Within ML-r²SCAN+rVV10, glassy Zr–Al–Ti–O (26 at.% Zr, 5.5 at.% Al, 2.7 at.% Ti and 65.8 at.% O) (remark: a learned potential made the glass) is found to have a volumetric mass density of 5.11 g/cc.

glassy ZrO (atomic ratio Zr:O = 63:37) was studied in ML-r²SCAN (remark: a learned potential made the glass), where its volumetric mass density equals 6.26 g/cc.

Within ML-r²SCAN, melt-quenched amorphous ZrCuTiB (atomic ratio Zr:Cu:Ti:B = 55:11:5:29) (remark: a learned potential made the glass) is found to have a volumetric mass density of 6.29 g/cc.

glassy Hf–Zr–Al–Si–O–N (24.1 at.% Hf, 6.8 at.% Zr, 3.4 at.% Al, 3.4 at.% Si, 39.9 at.% O and 22.4 at.% N) was studied in ML-r²SCAN+rVV10 (remark: a learned potential made the glass), where its volumetric mass density equals 8.10 g/cc.

amorphous W17Sb5Te41Se37 was studied in ML-r²SCAN+rVV10 (remark: a learned potential made the glass), where its volumetric mass density equals 5.97 g/cc.

glassy Nb–Si–Zr–O (17.9 at.% Nb, 7 at.% Si, 5.5 at.% Zr and 69.7 at.% O) was studied in ML-r²SCAN+rVV10 (remark: a learned potential made the glass), where its volumetric mass density equals 3.99 g/cc.

Within ML-r²SCAN+rVV10, amorphous Ge43Ga6Y3Te48 (remark: a learned potential made the glass) is found to have a volumetric mass density of 5.46 g/cc.

Within ML-r²SCAN, melt-quenched amorphous FeWB (atomic ratio Fe:W:B = 77:3:20) (remark: a learned potential made the glass) is found to have a volumetric mass density of 7.89 g/cc.

Within ML-r²SCAN+rVV10, amorphous Si60Ni23Fe17 oxide (remark: a learned potential made the glass) is found to have a volumetric mass density of 3.00 g/cc.

Within ML-r²SCAN+rVV10, glassy TaTeS (atomic ratio Ta:Te:S = 68:21:11) (remark: a learned potential made the glass) is found to have a volumetric mass density of 12.69 g/cc.

Within ML-r²SCAN, glassy NiZrN (atomic ratio Ni:Zr:N = 59:30:11) (remark: a learned potential made the glass) is found to have a volumetric mass density of 7.84 g/cc.

Within ML-r²SCAN+rVV10, glassy In–Sn–W–O (28 at.% In, 7.5 at.% Sn, 1.9 at.% W and 62.6 at.% O) (remark: a learned potential made the glass) is found to have a volumetric mass density of 6.87 g/cc.

Within ML-r²SCAN+rVV10, glassy W–Sn–Hf–O (15.3 at.% W, 9.9 at.% Sn, 3.1 at.% Hf and 71.8 at.% O) (remark: a learned potential made the glass) is found to have a volumetric mass density of 6.19 g/cc.

Within ML-r²SCAN+rVV10, amorphous In50Ga47Zn3 oxide (remark: a learned potential made the glass) is found to have a volumetric mass density of 6.15 g/cc.

glassy Sr–Bi–O (25.7 at.% Sr, 19.4 at.% Bi and 54.9 at.% O) was studied in ML-r²SCAN+rVV10 (remark: a learned potential made the glass), where its volumetric mass density equals 6.18 g/cc.

Within ML-r²SCAN+rVV10, amorphous Nb69Ni26Al5 oxynitride with 27% N (remark: a learned potential made the glass) is found to have a volumetric mass density of 5.05 g/cc.

Within ML-r²SCAN+rVV10, amorphous B52Si25Ni23 oxide (remark: a learned potential made the glass) is found to have a volumetric mass density of 2.44 g/cc.

melt-quenched amorphous NiFeTaB (atomic ratio Ni:Fe:Ta:B = 44:36:10:10) was studied in ML-r²SCAN (remark: a learned potential made the glass), where its volumetric mass density equals 9.54 g/cc.

glassy WSiB (atomic ratio W:Si:B = 13:71:16) was studied in ML-r²SCAN (remark: a learned potential made the glass), where its volumetric mass density equals 5.59 g/cc.

glassy Zn–Sn–Ge–O (25.5 at.% Zn, 14.2 at.% Sn, 2.1 at.% Ge and 58.2 at.% O) was studied in ML-r²SCAN+rVV10 (remark: a learned potential made the glass), where its volumetric mass density equals 6.02 g/cc.

glassy Y–Si–La–O–N (14.4 at.% Y, 12.4 at.% Si, 12 at.% La, 54.4 at.% O and 6.7 at.% N) was studied in ML-r²SCAN+rVV10 (remark: a learned potential made the glass), where its volumetric mass density equals 4.93 g/cc.

Within ML-r²SCAN+rVV10, glassy InBiTe (atomic ratio In:Bi:Te = 38:6:56) (remark: a learned potential made the glass) is found to have a volumetric mass density of 5.89 g/cc.

Within ML-r²SCAN+rVV10, glassy ZnAsTe (atomic ratio Zn:As:Te = 53:11:36) (remark: a learned potential made the glass) is found to have a volumetric mass density of 5.53 g/cc.

glassy Hf–Ba–Sr–O (23.1 at.% Hf, 8.8 at.% Ba, 6.5 at.% Sr and 61.5 at.% O) was studied in ML-r²SCAN+rVV10 (remark: a learned potential made the glass), where its volumetric mass density equals 7.33 g/cc.

amorphous Ba89B11 oxynitride with 10% N was studied in ML-r²SCAN+rVV10 (remark: a learned potential made the glass), where its volumetric mass density equals 5.35 g/cc.

amorphous Si51Y49 oxynitride with 26% N was studied in ML-r²SCAN+rVV10 (remark: a learned potential made the glass), where its volumetric mass density equals 4.06 g/cc.

glassy GePTe (atomic ratio Ge:P:Te = 66:13:21) was studied in ML-r²SCAN+rVV10 (remark: a learned potential made the glass), where its volumetric mass density equals 5.13 g/cc.

Within ML-r²SCAN, amorphous Co35Ni40Hf14N11 (remark: a learned potential made the glass) is found to have a volumetric mass density of 10.05 g/cc.

glassy AsTe (atomic ratio As:Te = 7:93) was studied in ML-r²SCAN+rVV10 (remark: a learned potential made the glass), where its volumetric mass density equals 5.70 g/cc.

amorphous Hf45Si25La15Al15 oxynitride with 20% N was studied in ML-r²SCAN+rVV10 (remark: a learned potential made the glass), where its volumetric mass density equals 6.62 g/cc.

glassy Al–Y–O (33.2 at.% Al, 6.8 at.% Y and 60 at.% O) was studied in ML-r²SCAN+rVV10 (remark: a learned potential made the glass), where its volumetric mass density equals 3.56 g/cc.

melt-quenched amorphous WB (atomic ratio W:B = 66:34) was studied in ML-r²SCAN (remark: a learned potential made the glass), where its volumetric mass density equals 16.28 g/cc.